Properties predicted by machine learning for known or invented materials (not first-principles results)

ML-r2SCAN meta-GGA run on Sr2Pt7O18 (P-1), (112) surface finished: specific surface energy = 1.24 J/m2
ML-r2SCAN meta-GGA run on LiMg₃Pb₂ (#224), (100) slab finished: specific surface energy = 0.51 J/m2
ML-r2SCAN meta-GGA run on Mg₁₃InTe₇Se₇ (#146), (101̄7) slab finished: specific surface energy = 0.46 J/m2
ML-r²SCAN+rVV10 run on Tl₂ZnSnTe₄ (#121), (001) slab finished: specific surface energy = 0.31 J/m2
ML-r2SCAN meta-GGA run on Nb₄₈CuSi₁₅ (#1), (110) slab finished: specific surface energy = 2.32 J/m2
ML-r2SCAN meta-GGA run on Rh₂GaPd (#225), (210) slab finished: specific surface energy = 1.95 J/m2
ML-r2SCAN meta-GGA run on CsErMgTe₃ (#63), (110) slab finished: specific surface energy = 0.30 J/m2
ML-r2SCAN meta-GGA run on Sr₅Rh₂Zn₄ (#55), (210) slab finished: specific surface energy = 0.61 J/m2
ML-r2SCAN meta-GGA run on La₂Tb₃AlO₉ (#61), (111) slab finished: specific surface energy = 1.23 J/m2
ML-r2SCAN meta-GGA run on Sc₃Zn₃O (#227), (211) slab finished: specific surface energy = 1.56 J/m2
ML-r2SCAN meta-GGA run on Cd₃Co₁₂MnSe₁₆ (#217), (110) slab finished: specific surface energy = 0.64 J/m2
ML-r²SCAN+rVV10 run on Mg6Ti2O (P-3m1), (01-12) surface finished: specific surface energy = 1.09 J/m2